Estimates from a network trained on simulations (not first-principles results)

At the ML-r2SCAN meta-GGA level, the (103) facet of tetragonal ThPtGa$_{3}$ (I4mm, No. 107) shows a work function of 4.02 eV.
According to ML-r2SCAN meta-GGA, the (131) facet of monoclinic ZrCo$_{2}$C$_{2}$ (C2/c, No. 15) has an adsorption energy of OH by r2SCAN of -1.24 eV.
According to ML-DFT (PBEsol), the (110) facet of cubic CaHfOs$_{2}$ (Fm$\bar{3}$m, No. 225) has a surface energy of 1.56 J/m2.
According to ML-HSE06 hybrid DFT, a-Ge$_{7}$Se$_{93}$ (remark: a learned potential made the glass) has an estimated gap without tail states of 2.27 eV.
At the ML-r2SCAN meta-GGA level, Bi in Mo at 850 K shows a free energy of segregation to grain boundaries of -1.60 eV.
At the ML-HSE06 hybrid DFT level, tetragonal Rb$_{2}$TaTe$_{3}$O$_{12}$ (P4/mmm, No. 123) shows an estimated band gap of 0.00 eV.
According to ML-r2SCAN+rVV10, the (010) facet of orthorhombic CeHfTe$_{4}$ (Imm2, No. 44) has a surface energy of 0.30 J/m2.
At the ML-HSE06 hybrid DFT level, tetragonal BaMnBiH (P4/nmm, No. 129) shows an estimated band gap of 1.05 eV.
According to ML-HSE06 + spin-orbit coupling, the interface of In$_{0.8125}$Ga$_{0.1875}$As$_{0.9375}$Sb$_{0.0625}$ with In$_{0.625}$Al$_{0.375}$P$_{0.6875}$Sb$_{0.3125}$, pseudomorphic on InP(001) (remark: this method failed a lab check) has a hole barrier from the first layer into the second of 0.14 eV.
According to ML-HSE06 hybrid DFT, Eu10Zn2Ir3C4N6 (I4/mmm) has an estimated band gap of 0.00 eV.
According to ML-r2SCAN+rVV10, CdSnAs$_{2}$(110) covered by LaOS(110) (remark: this method failed a lab check) has a work of separation of 0.74 J/m².
According to ML-r2SCAN+rVV10, monoclinic BaAlV$_{2}$Se$_{3}$S$_{2}$ (P2$_{1}$/m, No. 11) has an estimated band gap of 0.07 eV.